ML-HSE06 gives K$_{2}$Li$_{3}$Zn$_{2}$C$_{2}$O$_{8}$F$_{3}$ (No. 8) an estimated band-gap energy of 5.8 eV.
ML-HSE06 gives Na$_{5}$Li$_{15}$Hf$_{3}$O$_{17}$ (sodium lithium hafnium oxide) (No. 129) a high-frequency dielectric constant ε$_{∞}$ of 2.9.
ML-r2SCAN+rVV10 with HSE06 band edges gives 1L-GaTe/Re(0001) (remark: this method failed a lab check) an E$_{c}$ − E$_{F}$ at the interface of 0.6 eV.
ML-r²SCAN gives Bi$_{2}$Ga$_{4}$O$_{9}$ (bismuth gallium oxide) (No. 18) a B$_{0}$ of 96 GPa.
ML-r2SCAN+rVV10 gives intermetallic Hf$_{2}$Mg$_{2}$TiTc (No. 164) an estimated band-gap energy of 0.0 eV.
ML-r2SCAN+U predicts that LiSbF$_{5}$ (No. 15) has an estimated band-gap energy of 3.4 eV.
ML-r2SCAN+rVV10 with HSE06 band edges predicts that Sb(0001) on PbO(001) (litharge structure) has an E$_{c}$ − E$_{F}$ at the interface of 1.3 eV.
ML-HSE06 predicts that the (111) surface plane of cesium hexafluoroplatinate(IV) (Cs$_{2}$PtF$_{6}$) (No. 225) (from the bulk band edges) has an E$_{vac}$ − E$_{VBM}$ of 8.0 eV.
ML-r2SCAN with HSE06 band edges predicts that interstitial H in MgTe2O5 (Pbcn) (in the growth that favours it most) (remark: further charges may be stable) has a formation energy with the Fermi level at midgap of 1.1 eV.
ML-r2SCAN+rVV10 predicts that BaSr$_{2}$Ca$_{3}$Mn$_{3}$Se$_{9}$ (No. 4) has an estimated band-gap energy of 2.1 eV.
ML-HSE06 gives RhSnSbO6 (Pc) a high-frequency dielectric constant ε$_{∞}$ of 4.9.
ML-r2SCAN+rVV10 with HSE06 band edges predicts that 1L-phosphorene/TiSe$_{2}$ (remark: this method failed a lab check) has an E$_{c}$ − E$_{F}$ at the interface of 1.3 eV.
ML-r2SCAN+rVV10 gives the Pb(111)–B$_{2}$O$_{3}$(01$\bar{1}$1) interface (remark: this method failed a lab check) a work of separation (WoS) of 0.2 J/m2.
ML-r2SCAN with hybrid band edges predicts that amorphous Ba$_{2}$Sc$_{2}$O$_{5}$ in contact with GaN (remark: a learned potential made the glass; this method failed a lab check) has a barrier height for electrons going from GaN to Ba$_{2}$Sc$_{2}$O$_{5}$ of 1.5 eV.
ML-r²SCAN predicts that a neutral O vacancy in Ba3In2Si3O12 (Cmc21) (O-rich) has an E$_{f}$ of 5.0 eV.
ML-r2SCAN with hybrid band edges predicts that amorphous Ti$_{0.8}$Hf$_{0.2}$O$_{1.45}$N$_{0.36}$ in contact with GaN (remark: a learned potential made the glass; this method failed a lab check) has a barrier height for electrons going from GaN to Ti$_{0.8}$Hf$_{0.2}$O$_{1.45}$N$_{0.36}$ of 0.3 eV.